- Zr2RuGe2 in #12: ML-r2SCAN reflectance (650 nm) 51 %
- Zr4Hf3 in #191: ML-r2SCAN reflectance (650 nm) 60 %
- Co2Rh4Pt3 in #12: ML-r2SCAN reflectance (650 nm) 75 %
- Ti2RuAg2 in #139: ML-r2SCAN reflectance (650 nm) 56 %
- Ba8In2Ga in #71: ML-r2SCAN reflectance (650 nm) 53 %
- Sr2Au4Ga3Sb in #115: ML-r2SCAN reflectance (650 nm) 65 %
- Ti6BeGe2 in P-62m: ML-r2SCAN reflectance (650 nm) 55 %
- Mg2Zr3Sn4Rh27 in #123: ML-r2SCAN reflectance (650 nm) 67 %
- Te6Au2Zn in C2/m: ML-r2SCAN reflectance (650 nm) 69 %
- La2TiV9 in P4/mmm: ML-r2SCAN reflectance (650 nm) 59 %
- TiTaN2 in #123: ML-r2SCAN reflectance (650 nm) 93 %
- Fe8Co2Ir3S3 in #123: ML-r2SCAN reflectance (650 nm) 56 %